{"formula": "In2Mo2RhY3Zn", "sg": "Amm2", "xc": "ML-r²SCAN", "negative of the ratio of the real to the imaginary part of the permittivity at 633 nm": 0.06}